{"compound": "Sn₂AgPtZrTm", "space_group": "R3m, no. 160", "method": "ML-r2SCAN+rVV10", "compression modulus [GPa]": 114}
{"compound": "Fe₉₄Y₆ glass (at.%)", "method": "ML-r²SCAN", "remark": "a learned potential made the glass", "formation energy E_f [eV atom⁻¹]": 0.12}